Estimates, from a fitted model

Columns: ML-estimated highest optical phonon frequency [cm⁻¹]; ML-estimated bulk modulus B [GPa]; ML-estimated coefficient of thermal conductivity [W/(m K)]
Fd-3m Cd2CO4 1500 106 3.23
HoTeS2N2Cl5 1100 16.0 0.99
SmWBrO4 880 67 2.13
BiCrSSe2 300 47.4 1.08
Ba2Nd0.59Mn0.41MoO6 790 121 1.70
HfAs2 (Pnma, No. 62) 250 129 4.41
V0.25H0.75B (Fm-3m, No. 225) 2000 101 19.4
Tb2Lu2P2O11 1100 145 2.94
AgSb2 150 60 16.6
Ca4SnH4O8 2400 67 3.35
OClN 1600 7.7 2.24
R-3m Cs2Hf3OBr12 400 13.7 0.486
WC5SO7 2000 13.4 3.94
K2NiS2 410 26.7 2.04
MgPbO3 (R-3, No. 148) 590 138 6.1
Cs6Rb4Sn2Pd3Br30 250 11.0 0.415
KNb(SiO3)2 1100 79 2.81
In5TeAu10 150 94 17.8
Mg3MoO6 820 134 4.57
NbTe 230 96 14.7
YLa3(AlO3)4 780 191 5.4
Rb2SnPdCl8 350 14.3 0.72
N2NiSi 950 186 25.4
CaV2Ir2O10 900 104 3.39
Nd6GdMnAsO10 580 125 1.91
NaGe2As2 280 37.8 3.53
K3SbS3 330 17.5 1.06
Cs2La2Ti3O10 870 88 1.43
Rb2CaC2O6 1400 45.4 1.60
GaSb4S8 370 29.1 0.95
FeAsCuO5 930 90 4.31
RhO6 1100 20.1 3.79